# Approximate values from a learned model (not first-principles results)

We ran ML-r2SCAN+rVV10 with HSE06 band edges on cubic CaSe(100) with a tetragonal TaO2(100) overlayer (remark: this method failed a lab check) and found that its E_c − E_F at the interface is 1.16 eV.
When amorphous Te35In31Se24Y10 is calculated with ML-r2SCAN+rVV10 (remark: a learned potential made the glass), the energy of formation ΔE_f is -0.58 eV/atom.
When two-layer NiSb2O3Br2 is calculated with ML-r2SCAN+rVV10 (remark: this method failed a lab check), the work of adhesion (W_ad) is 0.258 J m-2.
We ran ML-r²SCAN on ScLa2B2N2 (P-6m2) and found that its K_0 is 135 GPa.
We ran an ML model of a dielectric-dependent hybrid + spin-orbit coupling on SrTiO3/K0.5Na0.5SbO3 on SrZr0.25Ti0.75O3(001) (remark: this method failed a lab check) and found that its barrier height for electrons going from the first layer to the second layer is -2.03 eV.
When amorphous Te0.83La0.17O1.17N0.5 is calculated with ML-r²SCAN (remark: a learned potential made the glass), the per-atom formation energy is -1.39 eV/atom.
When Fe(110) in contact with layered boron nitride-type BN(0001) is calculated with ML-r2SCAN+rVV10 (remark: this method failed a lab check), the separation work is 0.57 J m-2.
We ran ML-r²SCAN on C dissolved in Co (hcp) at 600 K and found that its grain boundary segregation free energy is -0.56 eV.
When the rhombohedral BaSnF6(10-10)/cubic ZnGa2O4(100) interface is calculated with ML-r2SCAN+rVV10 with HSE06 band edges, the barrier height for holes going from the film to the substrate is -2.61 eV.
When Zr4BeCuSb2 (F-43m) is calculated with ML-r²SCAN, the plasma energy is 2.84 eV.
We ran ML-r2SCAN+rVV10 with HSE06 band edges on tetragonal LaOF(001) with a body-centered cubic Nb(110) overlayer (remark: this method failed a lab check) and found that its E_c − E_F at the interface is 2.53 eV.
When Ba2Sr14Zn42Sn5Ir10Rh7 (Fm-3m) is calculated with ML-r²SCAN, the K_0 is 79 GPa.
When the junction between GaSb0.4375As0.5625 and In0.3125Al0.375Ga0.3125As, pseudomorphic on InP(110) is calculated with ML-HSE06 + spin-orbit coupling (remark: this method failed a lab check), the barrier height for holes going from the first layer to the second layer is 0.51 eV.
When the (111) surface of PaRhAl5 (P4/mmm) is calculated with ML-r²SCAN, the E_vac − E_F is 3.93 eV.
When Fe and B on each other's sites in AcErFe4Si2B2 (I4/mmm) (charge: 0) is calculated with ML-r²SCAN, the energy cost of swapping two nearby atoms is 2.11 eV.
We ran ML-r²SCAN on amorphous Ti59Zn23Mo18 oxide (remark: a learned potential made the glass) and found that its DC dielectric constant is 24.6.
We ran ML-HSE06 on a K self-interstitial in K2NaAlH6 (R-3m) (remark: further charges may be stable) and found that its donor level (+1/0) above E_v is 3.67 eV.
When the junction between InAs and GaSb0.8125As0.1875, pseudomorphic on InAs(110) is calculated with ML-HSE06 + spin-orbit coupling (remark: this method failed a lab check), the barrier height for holes going from the first layer to the second layer is -0.56 eV.
We ran ML-r2SCAN+rVV10 on Al(111) on LaInO3(010) (orthorhombic perovskite structure) (remark: this method failed a lab check) and found that its separation work is 2.45 J m-2.
When the (103) surface of Sr3AsBrCl2 (P4/mmm) (from the bulk band edges) is calculated with ML-HSE06, the E_vac − E_VBM is 3.65 eV.
We ran ML-r²SCAN on Rh2Sb deposited on ZnS(001) and found that its interfacial energy σ is 1.05 J m-2.
We ran ML-r²SCAN on Pb2HgF6 (Cmce) and found that its ΔH_f is -2.24 eV/atom.
We ran ML-r²SCAN on a (010)-oriented surface of CsMnGeSe3 (Fddd) and found that its surface energy per unit area is 0.13 J m-2.
When Al9In3Co2Sn4 (I4mm) is calculated with ML-r²SCAN, the room-temperature resistivity is 33.5 μΩ cm.
When CaSb2S2F4 (I4/mmm) is calculated with ML-r²SCAN (remark: without LO-TO splitting), the top zone-centre optical mode is 432 cm⁻¹.
When a Ge-on-P antisite in CaGe7P10 (P1) (at the defect's most favorable μ limit) is calculated with ML-r2SCAN with HSE06 band edges (remark: further charges may be stable), the formation energy (E_F = E_g/2) is 0.68 eV.
When amorphous Sb30Se43S27 is calculated with ML-r2SCAN+rVV10 (remark: a learned potential made the glass), the volumetric mass density is 4.55 g/cm^3.
When NaNd2Ag3SnSe7 (Ibam) is calculated with ML-r2SCAN+rVV10, the effective hole mass is 0.57 m₀.
When Li2MgSnSe4 (I-4) is calculated with ML-r2SCAN, quasi-harmonic to first order, the mean linear thermal expansion coefficient at room temperature from r2SCAN is 10.3 ppm/K.
We ran ML-r2SCAN+rVV10 on K4Mg2Sn6B9N9Se10S6 (P-6m2) and found that its K_0 is 48.6 GPa.
We ran ML-r²SCAN on LiMgRhH6 (Pc) and found that its shear elastic modulus is 35.0 GPa.
When Rb4Ba2SnP4 (Cc) is calculated with ML-r2SCAN+rVV10, the CBM effective mass is 0.31 m₀.